Estimated by a model fitted to DFT

Compound & Case & Functional & Defect-pair binding energy for Sr_Ga(-1) + Mn_i(+1) → Sr_Ga–Mn_i(0) [eV] \\
\hline
wurtzite GaN & Sr on Ga's site next to interstitial Mn & estimated HSE06 & 0.88 \\